compound	space group	case	theory	remark	result
Rb3Sc8S12	C2/m	(001) surface	ML-r2SCAN+rVV10	-	surface energy per unit area 0.4 J/m²
Li2Al2W3TeO16	P1	(111) surface	ML-r²SCAN	-	surface energy per unit area 0.9 J/m²
ZnLa2O4(201) surface	Pnma	from the bulk band edges	ML-HSE	-	IP 5.8 eV
amorphous Nd0.6Al0.4O1.5/InAs	-	-	ML-r2SCAN with hybrid band edges	a learned potential made the glass; this method failed a lab check; 4f levels left out	electron tunneling barrier 3.4 eV
YAu3N	Pm-3m	(111) surface	ML-r2SCAN+rVV10	-	vacuum work function 4.7 eV
CuAlSe2(101) [I-42d]/MgS(100) [Fm-3m] junction	-	-	ML-r2SCAN+rVV10 with HSE06 band edges	-	VBO (CuAlSe2 relative to MgS) 1.2 eV
I4/mcm CuAl2(110) on Pm-3m LaAlO3(110)	-	-	ML-r2SCAN+rVV10 with HSE06 band edges	this method failed a lab check	Schottky barrier Φn 0.6 eV
SrNb6Sb6	P6/mmm	-	ML-r²SCAN	-	bulk elastic modulus 105 GPa
KNbO3/NaNb0.75Sb0.25O3 interface grown on SrTiO3(001)	-	-	an ML model of a dielectric-dependent hybrid with spin–orbit coupling	this method failed a lab check	CBO (NaNb0.75Sb0.25O3 relative to KNbO3) 0.5 eV
amorphous Ti0.6Ga0.4O1.31N0.33/InGaAs2	-	-	ML-r2SCAN with hybrid band edges	a learned potential made the glass; this method failed a lab check	electron tunneling barrier 1.5 eV
Mg2P2O7	C2/m	-	ML-r²SCAN	-	bulk elastic modulus 130 GPa
Mg2HgS3	Fdd2	In replacing Mg	ML-r2SCAN with HSE06 band edges	further charges may be stable	(+/0) donor level above the valence band 2.7 eV